Estimated by a model fitted to DFT

{"compound": "bcc W (110)/ZrGeO₄ (112) junction", "method": "ML-estimated r2SCAN+rVV10", "remark": "this method failed a lab check: work of separation", "W_sep [J/m^2]": 2.66}
{"compound": "LiO (101̄2)/Sr₄P₂O (001) junction", "method": "ML-estimated r2SCAN+rVV10", "W_sep [J/m^2]": 1.34}
{"compound": "Pm-3m RuAl(100) on P4/mmm TaRu(110)", "method": "ML-estimated r2SCAN+rVV10", "W_sep [J/m^2]": 6.2}
{"compound": "TmIn₃ (111)/AlN (0001)B junction", "method": "ML-estimated r2SCAN+rVV10", "remark": "this method failed a lab check: work of separation", "W_sep [J/m^2]": 2.79}
{"compound": "Ce (111) bonded to SrVO₃ (110)", "method": "ML-estimated r2SCAN+rVV10", "remark": "this method has passed no lab check, and failed one on pairs that react", "W_sep [J/m^2]": 2.66}
{"compound": "LaCuO₃ (101̄4)/ScPtSb (110) junction", "method": "ML-estimated r2SCAN+rVV10", "remark": "this method failed a lab check: work of separation", "W_sep [J/m^2]": 3}
{"compound": "YRh₂ (111)/Fe₃C (110) junction", "method": "ML-estimated r2SCAN+rVV10", "W_sep [J/m^2]": 3.12}
{"compound": "Y(0001) on N-ended Ta2N(0001) (ε-Fe2N structure)", "method": "ML-estimated r2SCAN+rVV10", "remark": "this method has passed no lab check, and failed one on pairs that react", "W_sep [J/m^2]": 3.88}
{"compound": "Fm-3m NbN(100) on F-43m CdTe(110)", "method": "ML-estimated r2SCAN+rVV10", "remark": "this method failed a lab check: work of separation", "W_sep [J/m^2]": 0.74}
{"compound": "Fm-3m TaC(100) on Fm-3m Yb(110)", "method": "ML-estimated r2SCAN+rVV10", "W_sep [J/m^2]": 1.74}
{"compound": "Pm-3m LaMg(100) on Cmc21 Cs2Se3(010)", "method": "ML-estimated r2SCAN+rVV10", "remark": "this method failed a lab check: work of separation", "W_sep [J/m^2]": 2.07}
{"compound": "P4132 Ta3Al2C(100) on P4/nmm HfSiS(001)", "method": "ML-estimated r2SCAN+rVV10", "W_sep [J/m^2]": 1.6}